# Output of a DFT surrogate for materials that may not exist (not calculations)

When the v_Se defect in HgCd₂Se₃ (Cc) is calculated with ML-HSE06 hybrid DFT (remark: further charges may be stable), the transition level above valence band (+1/0) is 0.8 eV.